Estimates for ideal, clean interfaces

* Ca (111) [Fm-3m] on SrTl (110) [Pm-3m]: surrogate r2SCAN+rVV10 work per unit area to separate the interface into two free surfaces 1.1 J m-2
* K2PtS2 (001) [Immm] on SiO2 (001) [P41212]: surrogate r2SCAN+rVV10 work per unit area to separate the interface into two free surfaces 0.9 J m-2
* Hf5Si3 (10-11) [P63/mcm] on ScPt3 (110) [Pm-3m]: surrogate r2SCAN+rVV10 work per unit area to separate the interface into two free surfaces 5 J m-2
* NbO (110)–Zn (0001) interface: surrogate r2SCAN+rVV10 (remark: this method has passed no lab check, and failed one on pairs that react) reversible work per unit area to separate the interface into two free surfaces 2.3 J m-2
* Ti5Si3 (10−10)–Ce (111) interface: surrogate r2SCAN+rVV10 (remark: this method has passed no lab check, and failed one on pairs that react) reversible work per unit area to separate the interface into two free surfaces 2.8 J m-2
* TbHg (111) [Pm-3m] on BaAl2O4 (0001) [P6322]: surrogate r2SCAN+rVV10 (remark: this method failed a lab check: work of separation) work per unit area to separate the interface into two free surfaces 2.6 J m-2
* Rh (100) [Fm-3m] on Cr3C2 (001) [Pnma]: surrogate r2SCAN+rVV10 work per unit area to separate the interface into two free surfaces 5.9 J m-2
* VB2 (10-11) [P6/mmm] on YZn (110) [Pm-3m]: surrogate r2SCAN+rVV10 work per unit area to separate the interface into two free surfaces 2.9 J m-2
* MnPd (101) [P4/mmm] on PtTe (0001) [R-3m]: surrogate r2SCAN+rVV10 work per unit area to separate the interface into two free surfaces 1.5 J m-2
* TaP (103) [I41md] on NaErS2 (10-14) [R-3m]: surrogate r2SCAN+rVV10 (remark: this method failed a lab check: work of separation) work per unit area to separate the interface into two free surfaces 0.6 J m-2
* YCu5 (0001) [P6/mmm] on Cu2SnTe3 (101) [Imm2]: surrogate r2SCAN+rVV10 work per unit area to separate the interface into two free surfaces 1.8 J m-2
* Cu2ZnGeS4 (110) [I-42m] on HfO2 (210) [Pca21]: surrogate r2SCAN+rVV10 work per unit area to separate the interface into two free surfaces 0.8 J m-2
* Tm (10-11) [P63/mmc] on Co2MnSi (111) [Fm-3m]: surrogate r2SCAN+rVV10 work per unit area to separate the interface into two free surfaces 4.2 J m-2
* BaSiF6 (11-20) [R-3m] on CaMg2Bi2 (0001) [P-3m1]: surrogate r2SCAN+rVV10 work per unit area to separate the interface into two free surfaces 0.5 J m-2
* Ni3Si (111) [Pm-3m] on Si2N2O (010) [Cmc21]: surrogate r2SCAN+rVV10 (remark: this method failed a lab check: work of separation) work per unit area to separate the interface into two free surfaces 2.4 J m-2
* TaB2 (10-12) [P6/mmm] on Cs2HgO2 (001) [I4/mmm]: surrogate r2SCAN+rVV10 (remark: this method failed a lab check: work of separation) work per unit area to separate the interface into two free surfaces 0.6 J m-2
* KBr (001)–Ir (001) interface: surrogate r2SCAN+rVV10 (remark: this method failed a lab check: a work of adhesion's change between two substrates) reversible work per unit area to separate the interface into two free surfaces 0.6 J m-2
* BaAgP (0001) [P63/mmc] on BeO (0001)A [P63mc]: surrogate r2SCAN+rVV10 work per unit area to separate the interface into two free surfaces 0.8 J m-2
* CuInSe2 (101) [I-42d] on Zn2PN3 (100) [Cmc21]: surrogate r2SCAN+rVV10 work per unit area to separate the interface into two free surfaces 0.7 J m-2
* Pm-3m NbO(110) on P4mm BaTiO3(100): surrogate r2SCAN+rVV10 (remark: this method failed a lab check: work of separation) work per unit area to separate the interface into two free surfaces 1.8 J m-2
* MoO2 (001) [P42/mnm] on PtGe (001) [Pnma]: surrogate r2SCAN+rVV10 work per unit area to separate the interface into two free surfaces 1.5 J m-2
* C2/c Cu6Sn5(110) on I-42d CuInS2(110): surrogate r2SCAN+rVV10 (remark: this method failed a lab check: work of separation) work per unit area to separate the interface into two free surfaces 1 J m-2
* MoO2 (010) [P21/c] on HfIr3 (111) [Pm-3m]: surrogate r2SCAN+rVV10 work per unit area to separate the interface into two free surfaces 2.9 J m-2
* P21/m Nb2Se3(10-1) on P42/n Nb3Si(100): surrogate r2SCAN+rVV10 work per unit area to separate the interface into two free surfaces 1.9 J m-2